Properties predicted by machine learning for real and hypothetical materials:

Within ML-r²SCAN, monoclinic Ca2RuO6 in P2_1/c is found to have a lattice vibrational free energy at 298 K of 38 meV per atom.
Within ML-r2SCAN+rVV10, LaSe(100) (Fm-3m) on top of YB2(10-11) (P6/mmm) is found to have a work function difference (film minus the substrate) of -1.0 eV.